compound & space group & system & functional & remark & result \\
\hline
zinc selenate (ZnSeO$_{4}$) & Pnma & (110) slab, from the bulk band edges & ML-HSE06 hybrid DFT & - & ionization potential (IP) 9.65 eV \\
TlScSe$_{4}$ & P4/nbm & - & ML-r2SCAN+rVV10 & - & shear modulus 22.5 GPa \\
Ce$_{3}$In$_{4}$Te$_{3}$F$_{9}$ & Pmma & - & ML-r2SCAN meta-GGA & - & enthalpy of formation -2.78 eV per atom \\
Li$_{3}$WS$_{4}$ & P-1 & - & ML-DD-RSH-CAM with spin-orbit coupling & - & predicted band gap 1.51 eV \\
O-terminated diamond(111) covered by PdSn & - & - & ML-r2SCAN with HSE06 band edges & this method failed a lab check & n-type Schottky barrier height 4.17 eV \\
BaSb$_{2}$O$_{6}$(11-20)/Ca$_{3}$PN(110) junction & - & - & ML-r2SCAN+rVV10 & this method failed a lab check & interfacial work of separation 2.05 J/m² \\
FeSe & I-4m2 & N on Se's site, in the growth that favours it most & ML-r2SCAN+rVV10 with HSE06 band edges & further charges may be stable & ΔH$_{f}$ (E$_{F}$ = E$_{VBM}$ + E$_{g}$/2) 1.84 eV \\
BaCaZnS$_{3}$(010) slab & Cmcm & - & ML-r2SCAN+rVV10 & - & surface energy σ 0.71 J/m² \\
NiGeO$_{3}$ & Pmma & - & ML-r2SCAN+U & - & predicted band gap 1.86 eV \\
Zn$_{5}$Fe$_{2}$W$_{3}$(100) slab & C2/m & - & ML-r2SCAN meta-GGA & - & E$_{ads}$(O) from r2SCAN -0.41 eV \\
Rh$_{2}$CrSi & P4/mmm & - & ML-r2SCAN meta-GGA & - & plasma energy 2.66 eV \\
K$_{3}$Ta$_{3}$O$_{6}$(BO$_{3}$)$_{2}$ & P-62m & - & ML-r2SCAN, quasi-harmonic to first order & - & r2SCAN-calculated average linear thermal expansivity at T = 300 K 7.1 10⁻⁶/K \\